Estimates, from a fitted model

Columns: ML-estimated highest phonon frequency [wavenumbers]; ML-estimated thermal conductivity [W/(m K)]; ML-estimated formation enthalpy per atom [eV per atom]; ML-estimated average atomic volume [Å³]; ML-estimated Debye temperature θ_D [K]
Ca13Cr3N13Ti is 813 3.56 -1.16 15.6 490
K2Fe3Te4 is 251 1.62 -0.54 29 160
MoNiO7V (P-1, No. 2) is 1015 2.28 -1.90 13.2 380
NbRb3S8 is 494 0.91 -0.99 27 190
O5PdSrY2 is 695 2.49 -3.04 13.3 430
K4P4S16SmV is 608 0.89 -1.00 26 220
IrSb2Zr6 is 230 12.5 -0.81 22 300
VSb4H4ClO6 is 2075 1.40 -1.17 14.6 250
CsPd2 is 219 11.7 -0.11 24 150
NbNi4Zr is 325 12.8 -0.38 13.5 390
B2F26Na6Rb2Sn3 is 888 1.30 -2.98 14.4 260
Fe2O12Se4Sr is 886 2.32 -1.45 14.2 320
HgMnP2S6 is 593 1.56 -0.50 22 210
Ag3CoP2S8 is 580 0.68 -0.37 21 220
K2NaIn0.96La0.04F6 is 531 2.15 -3.03 15.7 330
CdGeN2 is 809 21.0 -0.13 13.1 460
K2NaAlI0.05F5.95 is 614 2.54 -3.50 13.6 440
CaCrH2S5 is 1513 1.51 -0.82 18.3 290
ScZn2PN4 is 979 6.4 -0.98 11.1 590
AlO2Pd is 778 174 -2.22 10.4 560
Ge3Hg2N10Sr7 is 732 1.92 -0.66 17.0 320
Ge2Pd2Tm is 269 21.5 -0.80 17.7 260
In0.2Si0.032Sn0.368TePb0.4 is 70.6 0.94 -0.34 32 170
AsCdLi is 261 4.37 -0.55 20 300